Estimates for ideal, clean interfaces

estimated r2SCAN+rVV10 predicts that the CuAl2(110)/SrCuAs(0001) interface (remark: this method failed a lab check: work of separation) has a W_sep of 0.99 J m⁻².